## Ta3SbAs4O4 (Pa-3, no. 205), single As ↔ O site swap, charge: 0
ML-r2SCAN results
swap energy ΔE_swap for two nearby atoms: 3.61 eV